Learned estimates of DFT results for real and hypothetical materials (not simulated directly).

When amorphous Al50Hf28Sr22 oxide is calculated with ML-r2SCAN+rVV10 (remark: a learned potential made the glass), the material density is 5.34 g/cm3. We ran ML-r2SCAN+rVV10 on silicon zinc oxide glass (Zn/(Si+Zn) = 0.38) (remark: a learned potential made the glass) and found that its material density is 3.14 g/cm3. We ran ML-r2SCAN+rVV10 on amorphous Sn73In16W11 oxide (remark: a learned potential made the glass) and found that its material density is 6.66 g/cm3. We ran ML-r2SCAN+rVV10 on silicon boron calcium oxide glass (B/(Si+B+Ca) = 0.12, Ca/(Si+B+Ca) = 0.07) (remark: a learned potential made the glass) and found that its material density is 2.25 g/cm3. When amorphous Hf54Zr26Al20 oxide is calculated with ML-r2SCAN+rVV10 (remark: a learned potential made the glass), the material density is 7.45 g/cm3. We ran ML-r2SCAN+rVV10 on aluminum tin gallium oxide glass (Sn/(Al+Sn+Ga) = 0.38, Ga/(Al+Sn+Ga) = 0.08) (remark: a learned potential made the glass) and found that its material density is 4.95 g/cm3. We ran ML-r2SCAN+rVV10 on amorphous Ge51Fe27Si12Ta10 oxide (remark: a learned potential made the glass) and found that its material density is 4.25 g/cm3. When aluminum silicon phosphorus oxide glass (Si/(Al+Si+P) = 0.42, P/(Al+Si+P) = 0.1) is calculated with ML-r2SCAN+rVV10 (remark: a learned potential made the glass), the material density is 2.53 g/cm3. We ran ML-r2SCAN+rVV10 on amorphous Ge10Sb10Te80 (remark: a learned potential made the glass) and found that its material density is 5.67 g/cm3. We ran ML-r2SCAN+rVV10 on amorphous Zn57Sn22Ge21 oxide (remark: a learned potential made the glass) and found that its material density is 5.62 g/cm3. We ran ML-r2SCAN+rVV10 on HfSiON glass (24.2 at.% Hf, 14.2 at.% Si, 30.8 at.% O and 30.8 at.% N) (remark: a learned potential made the glass) and found that its material density is 7.59 g/cm3. We ran ML-r2SCAN+rVV10 on amorphous Ni85Bi15 oxide (remark: a learned potential made the glass) and found that its material density is 6.71 g/cm3. We ran ML-r2SCAN meta-GGA on Ni–Zn–W–P glass (68 at.% Ni, 18 at.% Zn, 5 at.% W and 9 at.% P) (remark: a learned potential made the glass) and found that its material density is 9.24 g/cm3. We ran ML-r2SCAN+rVV10 on silicon zirconium oxide glass (Si0.7Zr0.3O2) (remark: a learned potential made the glass) and found that its material density is 3.04 g/cm3. We ran ML-r2SCAN+rVV10 on tantalum zirconium bismuth oxide glass (Zr/(Ta+Zr+Bi) = 0.28, Bi/(Ta+Zr+Bi) = 0.05) (remark: a learned potential made the glass) and found that its material density is 7.21 g/cm3. We ran ML-r2SCAN meta-GGA on Co–B–P glass (70 at.% Co, 12 at.% B and 18 at.% P) (remark: a learned potential made the glass) and found that its material density is 7.83 g/cm3. We ran ML-r2SCAN+rVV10 on Zr–As–Te glass (7 at.% Zr, 32 at.% As and 61 at.% Te) (remark: a learned potential made the glass) and found that its material density is 5.39 g/cm3. We ran ML-r2SCAN+rVV10 on SiBAlON glass (32.4 at.% Si, 5.5 at.% B, 1.6 at.% Al, 30.9 at.% O and 29.7 at.% N) (remark: a learned potential made the glass) and found that its material density is 2.61 g/cm3. When amorphous P70Y30 oxide is calculated with ML-r2SCAN+rVV10 (remark: a learned potential made the glass), the material density is 3.28 g/cm3. We ran ML-r2SCAN+rVV10 on amorphous Zn67Sn15In13Ga5 oxide (remark: a learned potential made the glass) and found that its material density is 6.01 g/cm3. We ran ML-r2SCAN+rVV10 on amorphous P53Ta25Hf22 oxide (remark: a learned potential made the glass) and found that its material density is 4.93 g/cm3. When amorphous Ag52Se48 is calculated with ML-r2SCAN+rVV10 (remark: a learned potential made the glass), the material density is 7.09 g/cm3. We ran ML-r2SCAN+rVV10 on titanium tungsten oxide glass (W/(Ti+W) = 0.44) (remark: a learned potential made the glass) and found that its material density is 4.89 g/cm3. We ran ML-r2SCAN+rVV10 on tin silicon tungsten oxide glass (Si/(Sn+Si+W) = 0.15, W/(Sn+Si+W) = 0.12) (remark: a learned potential made the glass) and found that its material density is 5.91 g/cm3. We ran ML-r2SCAN+rVV10 on SiAlZrON glass (19 at.% Si, 11.5 at.% Al, 6.7 at.% Zr, 50.8 at.% O and 11.9 at.% N) (remark: a learned potential made the glass) and found that its material density is 3.25 g/cm3. When Cr–Te–Se–S glass (36 at.% Cr, 12 at.% Te, 13 at.% Se and 39 at.% S) is calculated with ML-r2SCAN+rVV10 (remark: a learned potential made the glass), the material density is 4.45 g/cm3. When SiMgON glass (29.5 at.% Si, 8.3 at.% Mg, 51.6 at.% O and 10.6 at.% N) is calculated with ML-r2SCAN+rVV10 (remark: a learned potential made the glass), the material density is 2.59 g/cm3. When Ta–Ge–Te–Se glass (10 at.% Ta, 41 at.% Ge, 31 at.% Te and 18 at.% Se) is calculated with ML-r2SCAN+rVV10 (remark: a learned potential made the glass), the material density is 5.69 g/cm3. When amorphous Ge14S86 is calculated with ML-r2SCAN+rVV10 (remark: a learned potential made the glass), the material density is 2.30 g/cm3. We ran ML-r2SCAN meta-GGA on amorphous Ta94Co6 (remark: a learned potential made the glass) and found that its material density is 15.80 g/cm3. When GeSi glass (atomic ratio Ge:Si = 50:50) is calculated with ML-r2SCAN meta-GGA (remark: a learned potential made the glass), the material density is 4.43 g/cm3. We ran ML-r2SCAN+rVV10 on amorphous Ge47Ga10Se43 (remark: a learned potential made the glass) and found that its material density is 4.90 g/cm3.